ML-r2SCAN meta-GGA predicts that ScRhPtSn in I-4m2 has a bulk elastic modulus of 171 GPa.